Rough figures, taken from calculations and perturbed at random.

Estimated impurity segregation energy (interface minus bulk In0.5Ga0.5P) for S replacing P at the interface between In0.5Al0.5P and the In0.5Ga0.5P(001) substrate (0.78 x 10^14 cm^-2) (approximate r²SCAN): 0.07 eV.
What does approximate r²SCAN give for the impurity segregation energy (interface minus bulk Si0.75Ge0.25) of interstitial Cu at the Si/Si0.75Ge0.25(001) interface (1.66 x 10^14 cm^-2) (remark: the alloy is an ordered stand-in)? -0.16 eV.
Turning to Zn in place of Ge or Si at the interface of Si0.5Ge0.5 on Ge(001) (1.55×10¹⁴ per cm²) (remark: the alloy is an ordered stand-in), the approximate HSE segregation energy relative to bulk germanium amounts to about 0.07 eV.
The approximate r²SCAN result for the segregation energy relative to bulk silicon of an interfacial Pb_Ge or Pb_Si defect in the Si0.5Ge0.5/Si(111) heterostructure (0.65 x 10^14 cm^-2) (remark: the alloy is an ordered stand-in) is 0.0 eV.
With exchange and correlation described by approximate HSE, the impurity segregation energy (interface minus bulk Al0.25Ga0.75As) for P replacing As at the interface between Al0.25Ga0.75As and the GaAs(001) substrate (1.56 x 10^14 cm^-2) is about -0.1 eV.
What does approximate HSE give for the segregation energy relative to bulk silicon of H as an interstitial at the interface of Si0.5Ge0.5 on Si(110) (1.19×10¹⁴ per cm²) (remark: the alloy is an ordered stand-in)? 0.06 eV.
The approximate r²SCAN number for the impurity segregation energy (interface minus bulk AlAs) of Mn incorporated on Al or Ga sites at the AlAs/GaAs(001) heterojunction interface (1.56 x 10^14 cm^-2) is about -0.07 eV.
Entry for Zn incorporated on Al or Ga sites at the AlAs/GaAs(001) heterojunction interface (1.56 x 10^14 cm^-2): approximate r²SCAN impurity segregation energy (interface minus bulk GaAs) = 0.0 eV.
Within the approximate r²SCAN approximation, the impurity segregation energy (interface minus bulk GaAs) for O in place of As at the interface of Al0.5Ga0.5As on GaAs(001) (0.78×10¹⁴ per cm²) takes the value about -1.12 eV.
Evaluating the impurity segregation energy (interface minus bulk Si0.25Ge0.75) for interstitial O at the Ge/Si0.25Ge0.75(001) interface (1.59 x 10^14 cm^-2) (remark: the alloy is an ordered stand-in) with approximate HSE gives 0.0 eV.
